A fitted model's guesses for known or invented materials:

* Ca21Sc6O26 in I4/mmm, (105) surface: ML-r²SCAN specific surface energy 0.8 J/m^2
* CsZn2(BO3)Cl2 in R32, no. 155: ML-r²SCAN ε(0) 4.9